Values estimated by a neural network.

Formula & Symmetry & Case & Method & Result \\
\hline
monoclinic K4Sn4Se5S5 & C2/m & - & ML-r²SCAN+rVV10 & bulk modulus (K) 25 GPa \\
hexagonal GdMg2Sn & P6_3/mmc & - & ML-r2SCAN & magnetisation μ_0M 0.08 T \\
rhombohedral LaSc3B2N6 & R-3m & at a temperature of 300 K & ML-r2SCAN & c-axis lattice thermal conductivity 4 W m-1 K-1 \\
tetragonal Ca2NiPIn & P4/mmm & - & ML-r2SCAN & elastic modulus c12 30 GPa \\
tetragonal Sr2AgAu4Ge3 & P-4m2 & - & ML-r2SCAN & product of resistivity and electron mean free path along the most favourable axis 15 ×10⁻¹⁶ Ω m² \\
orthorhombic BaTaNb2SeO & Pmn2_1 & - & ML-r2SCAN & imaginary part of the interband dielectric function at 1 eV 16 \\
tetragonal Ce12Sn3S8O16 & I4_1md & at a temperature of 300 K & ML-r2SCAN & Wigner coherence term as a percentage of total κ_L 23 \\
tetragonal La12In3GaCo2Ru2 & I4/mmm & - & ML-r2SCAN & cohesive energy of the solid 4.3 eV atom⁻¹ \\